The following values are all machine-learning estimates of the named functional's results, rather than calculations or measurements. Some random noise has been added.

For the rhenium–lithium complex (Re$_\text{Ga}$–Li$_\text{i}$) in cubic gallium monoarsenide, the surrogate DFT-HSE06 E$_{bind}$ (neutral defects, positive = bound) is about 0.6 eV.
For As replacing O adjacent to Cd replacing Al (As_O–Cd_Al) in alpha-aluminium oxide (R-3c), the surrogate DFT-HSE06 pair binding energy (positive means attraction) for neutral defects is about 1.5 eV.
Density functional theory with surrogate DFT-HSE06 puts the binding energy (energy released on pairing) for neutral defects for C on La's site next to Mn on La's site in hexagonal La2O3 (P-3m1) at about 0.7 eV.
The surrogate DFT-HSE06 functional places the Eb (neutral defects, > 0 is attractive) for a defect pair of a Bi dopant on a Hf site and an Y dopant on a Hf site in monoclinic hafnium oxide at about 3.8 eV.
